Output of a DFT surrogate for real and hypothetical materials (not calculations):

[ML-r2SCAN+rVV10] film of AgInS2 (110) on Ba2ZnO3 (010) (remark: this method failed a lab check): work of separation = 0.72 J/m²
[ML-r2SCAN+rVV10] SrCuInSe3 [P2/c, #13] (remark: without LO-TO splitting): top optical phonon = 207 cm-1
[ML-r2SCAN] AuPt3 [P63/mmc]: phonon-limited resistivity at 300 K = 14.9 μΩ cm
[ML-r2SCAN] ZrVIr2 [Cmcm, #63], (1 1 1) surface plane: work function = 4.08 eV